Estimates, from a fitted model

Rb3Er2Cl9: ML-estimated high-frequency relative permittivity = 2.9
material=B0.7Ga0.3N (R3m), property=ML-estimated electronic dielectric constant, value=3.5